Cr4BrGeN2 (P-6m2) by ML-r2SCAN -> unscreened Drude plasma energy 2.5 eV
In0.75Ga0.25As0.4375P0.5625/In0.375Ga0.625As0.5Sb0.5 interface grown on InAs(001) by ML-HSE06 + spin-orbit coupling -> estimated bandgap of the second layer 0.31 eV
Nd3Cu4Ge4 (Immm) by ML-r2SCAN -> interband part of Im ε(ω) at a photon energy of 1.5 eV 18
Sr4AuGa (C2/c) by ML-r2SCAN -> rms band velocity at the Fermi level 2.9 ×10⁵ m/s
N12H6Ag2O4 (P-4m2) by ML-r2SCAN+rVV10 -> E 25 GPa
ZnSe0.9375S0.0625/In0.375Ga0.625As0.25P0.75 interface grown on GaAs(110) by ML-HSE06 + spin-orbit coupling -> estimated bandgap of the first layer 2.3 eV
HfSnS4 (C2/c) by ML-DD-r2SCANH with spin-orbit coupling -> lowest direct band-to-band transition energy minus band gap in DD-r2SCANH 0.21 eV
NaCaGaF6 (P-31c) by ML-GW (G0W0 from r2SCAN) -> estimated direct band gap with SOC 9.1 eV
BaSrMgPo3 (Pnma), at T = 300 K by ML-r2SCAN+rVV10 -> median group velocity of heat-carrying phonons 1.20 km s⁻¹
RbNd2AgS4 (Cmcm) by ML-r2SCAN+rVV10 -> maximum ω_LO(Γ) 313 cm-1
LaC (C2/m) by ML-r2SCAN+rVV10 -> figure of merit ρ_0λ 22 ×10⁻¹⁶ Ω m²
Ti5Ga4Zn (P4/mmm) by ML-r2SCAN (remark: probably metallic, and in good metals electrons carry most of the heat) -> κ_ph,min 1.2 W m-1 K-1
Ni2RhCu (I4/mmm) by ML-r2SCAN -> C33 269 GPa
orthorhombic Ca2Sn by ML-r2SCAN -> clamped-ion polarisability 19 Å³ per formula unit
BaZnAsO (P-3m1), at T = 300 K by ML-r2SCAN -> median lifetime of heat-carrying phonons 21 ps
Mn3SeO8 (I4122) by ML-r2SCAN+rVV10 -> phonon cut-off frequency ν_max 863 cm-1